Estimated by a model fitted to DFT

β-Si3N4, Na–H complex (Na_Si–H_i) / surrogate DFT-HSE06 (remark: shallow levels aren't counted) / charge-state transition level (0/-) referenced to the VBM: 1.44 eV
o-HfO2 (Pca21), Lu–Li complex (Lu_Hf–Li_i) / surrogate DFT-HSE06 (remark: shallow levels aren't counted) / charge-state transition level (0/2-) referenced to the VBM: 5.61 eV
alpha-Al2O3, Ga–La complex (Ga_Al–La_Al) / ML-DFT-HSE06 / pair binding energy (positive = bound) for EF at the CBM: 0.45 eV
diamond-cubic Ge (Fd-3m), Ag on Ge's site next to In on Ge's site / ML-predicted DFT-HSE06 (remark: shallow levels aren't counted) / charge-state transition level (-/2-) referenced to the VBM: 0.5 eV
diamond cubic Si (Fd-3m), Bi–Mn complex (Bi_Si–Mn_i) / ML-DFT-HSE06 / pair binding energy (positive = bound) for EF at the VBM: -0.57 eV
monoclinic Ga2O3, Cl–La complex (Cl_O–La_Ga) / estimated DFT-HSE06 / pair binding energy (positive = bound) for EF at the CBM: 0 eV
InGaZnO4 (P2/m), Ag on Ga's site next to interstitial O, an ordered alloy / ML-DFT-HSE06 / pair binding energy (positive = bound) for Ag_Ga^{0} + O_i^{+} → (Ag_Ga–O_i)^{+}: 0.62 eV
α-quartz SiO2, As–Fe complex (As_O–Fe_i) / ML-estimated DFT-HSE06 (remark: shallow levels aren't counted) / charge-state transition level (3+/2+) referenced to the VBM: 0.45 eV